According to ML-r2SCAN+rVV10 with HSE06 band edges, tetragonal AgInS2(101) on a cubic Mg2Sn(111) substrate has a valence band discontinuity ΔE_v (positive if higher in the film) of -1.56 eV.